Estimates, from a fitted model

Each compound, then its ML-estimated C_12 [GPa]
BeHg3I2Br3 | 12.3
Na₃PrCl₆ | 15.2